Values estimated by a neural network for possibly hypothetical materials (not simulated directly).

[ML-r²SCAN with HSE06 band edges] ZnBaO₂ (space group P3₁21, #152), H in an interstitial position (Hᵢ), growth conditions most conducive to defect formation (remark: further charges may be stable): defect formation energy at the valence band maximum (q = -1) = 4.6 eV
[ML-r²SCAN with HSE06 band edges] Ga₂SrS₄ (space group P2₁/c, #14), Ga interstitial (Gaᵢ), growth conditions most conducive to defect formation (remark: further charges may be stable): defect formation energy at the valence band maximum (q = -1) = 5.2 eV
[ML-r²SCAN+rVV10 with HSE06 band edges] AlInSb₂ (space group R3m, #160), C at the Sb position (C_Sb), growth conditions most conducive to defect formation (remark: further charges may be stable): defect formation energy at the valence band maximum (q = -1) = 2.5 eV
[ML-r²SCAN+rVV10 with HSE06 band edges] AlInCu₂Te₄ (space group I-4, #82), F at the In position (F_In), growth conditions most conducive to defect formation (remark: further charges may be stable): defect formation energy at the valence band maximum (q = -1) = 3.1 eV
[ML-r²SCAN with HSE06 band edges] MgSr₂TeO₆ (space group C2/m, #12), Li at the Sr position (Li_Sr), growth conditions most conducive to defect formation (remark: further charges may be stable): defect formation energy at the valence band maximum (q = -1) = 3.3 eV
[ML-r²SCAN with HSE06 band edges] Li₃BS₃ (space group Pnma, #62), N at the S position (N_S), growth conditions most conducive to defect formation (remark: further charges may be stable): defect formation energy at the valence band maximum (q = -1) = 5.1 eV
[ML-r²SCAN with HSE06 band edges] ZrInCuSe₃ (space group Cmcm, #63), Al at the Zr position (Al_Zr), growth conditions most conducive to defect formation (remark: further charges may be stable): defect formation energy at the valence band maximum (q = -1) = 1.3 eV
[ML-r²SCAN+rVV10 with HSE06 band edges] Cd₃Mg₂Te₅ (space group I-4m2, #119), Cd-on-Te antisite (Cd_Te), growth conditions most conducive to defect formation (remark: further charges may be stable): defect formation energy at the valence band maximum (q = -1) = 4.1 eV
[ML-r²SCAN+rVV10 with HSE06 band edges] AlN (space group P6₃/mmc, #194), vacant N site (Vac_N), growth conditions most conducive to defect formation (remark: further charges may be stable): defect formation energy at the valence band maximum (q = -1) = 7.9 eV
[ML-r²SCAN with HSE06 band edges] Ac₇SmO₁₂ (space group C2/c, #15), vacant O site (Vac_O), growth conditions most conducive to defect formation (remark: further charges may be stable): defect formation energy at the valence band maximum (q = -1) = 5.4 eV
[ML-r²SCAN+rVV10 with HSE06 band edges] WBS₄ (space group P-3m1, #164), F at the S position (F_S), growth conditions most conducive to defect formation (remark: further charges may be stable): defect formation energy at the valence band maximum (q = -1) = 3.0 eV
[ML-r²SCAN+rVV10 with HSE06 band edges] CdHgS₂ (space group Pna2₁, #33), Re at the Cd position (Re_Cd), growth conditions most conducive to defect formation (remark: further charges may be stable): defect formation energy at the valence band maximum (q = -1) = 4.3 eV